Rough figures, taken from calculations and perturbed at random

{"compound": "wurtzite AlN", "system": "C on the N sublattice next to C occupying one N site", "method": "approximate HSE06", "charge transition level (-1/-2) below the conduction band minimum [eV]": 3.22}
{"compound": "MgO", "space_group": "Fm-3m", "system": "Li on the Mg site paired with Sc in place of one Mg atom", "method": "approximate HSE06", "remark": "at or just beyond a band edge in HSE06", "E_C − ε(0/-1) [eV]": 0.08}
{"compound": "wurtzite ZnO", "system": "N on O's site", "method": "approximate HSE06", "remark": "the host may rearrange around N_O(+3)", "+3/0 transition level relative to the CBM (downward) [eV]": 1.8}
{"compound": "sapphire (Al2O3)", "system": "Ga on Al's site next to interstitial H", "method": "approximate HSE06", "remark": "some electrons of Ga_Al–H_i(-2) may be the host's own", "charge transition level (-1/-2) below the conduction band minimum [eV]": 0.38}
{"compound": "HfZrO4", "space_group": "Pc", "system": "Mg at a Hf site, an ordered alloy", "method": "approximate HSE06", "remark": "the host may rearrange around Mg_Hf(0)", "transition level below conduction band (0/-1) [eV]": 4.3}
{"compound": "4H-SiC", "system": "nitrogen at a carbon site next to oxygen at a carbon site", "method": "approximate HSE06", "CBM-referenced depth of ε(+2/+1) [eV]": 1.39}
{"compound": "polar orthorhombic HfO2", "system": "complex of a vacancy on the O sublattice and N substituting for O at nearest-neighbour separation", "method": "approximate HSE06", "remark": "N_O–v_O(+5) may not be converged; a level of N_O–v_O may be missing", "transition level below conduction band (+5/+3) [eV]": 5.17}
{"compound": "2H-WS2", "system": "Cl_S-Mo_W pair", "method": "approximate HSE06", "energy of the +1/0 transition below the conduction band bottom [eV]": 0.85}
{"compound": "bixbyite In2O3", "system": "nearest-neighbour pair of N occupying one O site and the Sn-on-In substitution", "method": "approximate HSE06", "remark": "the host may rearrange around N_O–Sn_In(+3)", "+3/+2 thermodynamic level below the CBM [eV]": 1.64}